Within ML-HSE06 with spin–orbit coupling, InAlP (25% In)/InGaAs (75% In) (substrate: GaP(001)) (remark: this method failed a lab check) is found to have a VBM of In0.25Al0.75P relative to In0.75Ga0.25As of -1.23 eV.
CdMgS (43.75% Cd)/Si0.625Ge0.34375Sn0.03125 (substrate: GaAs(001)) was studied in ML-HSE06 with spin–orbit coupling (remark: this method failed a lab check), where its VBM of Cd0.4375Mg0.5625S relative to Si0.625Ge0.34375Sn0.03125 equals -2.03 eV.
Within ML-HSE06 with spin–orbit coupling, ZnS0.0625Se0.8125Te0.125/Si (substrate: In0.25Ga0.75As(110)) (remark: this method failed a lab check) is found to have a VBM of ZnS0.0625Se0.8125Te0.125 relative to Si of -0.75 eV.
GaAsSb (43.75% Sb)/AlAsP (56.25% P) (substrate: AlAs0.75Sb0.25(001)) was studied in ML-HSE06 with spin–orbit coupling (remark: this method failed a lab check), where its VBM of GaAs0.5625Sb0.4375 relative to AlAs0.4375P0.5625 equals 1.06 eV.
In0.5625Al0.4375As0.9375P0.0625/Zn0.875Mg0.125S0.375Te0.625 (substrate: GaSb(001)) was studied in ML-HSE06 with spin–orbit coupling (remark: this method failed a lab check), where its VBM of In0.5625Al0.4375As0.9375P0.0625 relative to Zn0.875Mg0.125S0.375Te0.625 equals 0.16 eV.
Within ML-HSE06 with spin–orbit coupling, SiGe (18.75% Ge)/Si0.28125Ge0.59375Sn0.125 (substrate: GaAs(001)) (remark: this method failed a lab check) is found to have a VBM of Si0.8125Ge0.1875 relative to Si0.28125Ge0.59375Sn0.125 of -0.51 eV.
In0.6875Ga0.3125As0.5P0.5/In0.3125Al0.6875As on InP(001) was studied in ML-HSE06 with spin–orbit coupling (remark: this method failed a lab check), where its VBM of In0.6875Ga0.3125As0.5P0.5 relative to In0.3125Al0.6875As equals 0.11 eV.
In0.125Al0.5Ga0.375As0.5625P0.4375/SiGe (34.375% Ge) (substrate: GaAs(110)) was studied in ML-HSE06 with spin–orbit coupling (remark: this method failed a lab check), where its VBM of In0.125Al0.5Ga0.375As0.5625P0.4375 relative to Si0.65625Ge0.34375 equals -0.58 eV.
Within ML-HSE06 with spin–orbit coupling, SiGe (81.25% Ge)/SiGe (21.875% Ge) (substrate: Si(001)) (remark: this method failed a lab check) is found to have a VBM of Si0.1875Ge0.8125 relative to Si0.78125Ge0.21875 of 0.62 eV.
Within ML-HSE06 with spin–orbit coupling, Zn0.9375Cd0.0625S0.1875Se0.8125/InGaAs (12.5% In) (substrate: GaAs(001)) (remark: this method failed a lab check) is found to have a VBM of Zn0.9375Cd0.0625S0.1875Se0.8125 relative to In0.125Ga0.875As of -1.02 eV.
In0.3125Ga0.6875As0.75Sb0.25/GaAs (substrate: InP(001)) was studied in ML-HSE06 with spin–orbit coupling (remark: this method failed a lab check), where its VBM of In0.3125Ga0.6875As0.75Sb0.25 relative to GaAs equals 0.10 eV.
SiGe (62.5% Ge)/Si0.71875Ge0.1875Sn0.09375 (substrate: Ge0.9Sn0.1(001)) was studied in ML-HSE06 with spin–orbit coupling (remark: this method failed a lab check), where its VBM of Si0.375Ge0.625 relative to Si0.71875Ge0.1875Sn0.09375 equals 0.14 eV.
Within ML-HSE06 with spin–orbit coupling, SiGe (90.625% Ge)/ZnSSe (93.75% Se) (substrate: Ge(001)) (remark: this method failed a lab check) is found to have a VBM of Si0.09375Ge0.90625 relative to ZnS0.0625Se0.9375 of 1.44 eV.
Within ML-HSE06 with spin–orbit coupling, In0.5Ga0.5Sb/In0.3125Al0.5625Ga0.125Sb on GaSb(001) (remark: this method failed a lab check) is found to have a VBM of In0.5Ga0.5Sb relative to In0.3125Al0.5625Ga0.125Sb of 0.29 eV.
InGaP (50% In)/MgS (substrate: GaAs(001)) was studied in ML-HSE06 with spin–orbit coupling (remark: this method failed a lab check), where its VBM of In0.5Ga0.5P relative to MgS equals 2.09 eV.
Within ML-HSE06 with spin–orbit coupling, In0.625Al0.375P/In0.1875Al0.6875Ga0.125P on GaP(001) (remark: this method failed a lab check) is found to have a VBM of In0.625Al0.375P relative to In0.1875Al0.6875Ga0.125P of 0.35 eV.
Within ML-HSE06 with spin–orbit coupling, In0.0625Ga0.9375As0.6875Sb0.3125/In0.4375Al0.4375Ga0.125As0.1875P0.8125 (substrate: InP(001)) (remark: this method failed a lab check) is found to have a VBM of In0.0625Ga0.9375As0.6875Sb0.3125 relative to In0.4375Al0.4375Ga0.125As0.1875P0.8125 of 0.74 eV.
ZnMgS (18.75% Zn)/MgS (substrate: Si(110)) was studied in ML-HSE06 with spin–orbit coupling (remark: this method failed a lab check), where its VBM of Zn0.1875Mg0.8125S relative to MgS equals 0.17 eV.
In0.0625Al0.3125Ga0.625N/InAlN (6.25% In) (substrate: AlN(10−10)) was studied in ML-HSE06 with spin–orbit coupling (remark: this method failed a lab check), where its VBM of In0.0625Al0.3125Ga0.625N relative to In0.0625Al0.9375N equals 0.60 eV.
Zn0.9375Mg0.0625Se/In0.6875Ga0.3125P on GaAs(001) was studied in ML-HSE06 with spin–orbit coupling (remark: this method failed a lab check), where its VBM of Zn0.9375Mg0.0625Se relative to In0.6875Ga0.3125P equals -0.52 eV.
GaAsP (75% P)/InAlAs (6.25% In) (substrate: ZnSe(001)) was studied in ML-HSE06 with spin–orbit coupling (remark: this method failed a lab check), where its VBM of GaAs0.25P0.75 relative to In0.0625Al0.9375As equals 0.27 eV.
Within ML-HSE06 with spin–orbit coupling, HgCdTe (25% Hg)/ZnMgTe (43.75% Zn) (substrate: CdTe(001)) (remark: this method failed a lab check) is found to have a VBM of Hg0.25Cd0.75Te relative to Zn0.4375Mg0.5625Te of 0.41 eV.
Within ML-HSE06 with spin–orbit coupling, Cd0.0625Mg0.9375S0.5625Se0.125Te0.3125/InAsP (62.5% P) (substrate: InP(001)) (remark: this method failed a lab check) is found to have a VBM of Cd0.0625Mg0.9375S0.5625Se0.125Te0.3125 relative to InAs0.375P0.625 of -0.77 eV.
Within ML-HSE06 with spin–orbit coupling, InAlAs (75% In)/AlAsSb (50% Sb) (substrate: InP(001)) (remark: this method failed a lab check) is found to have a VBM of In0.75Al0.25As relative to AlAs0.5Sb0.5 of -0.04 eV.